CsP<sub>3</sub>Se(001) surface in Immm, no. 71 / ML-r2SCAN meta-GGA / surface energy: 0.12 J m-2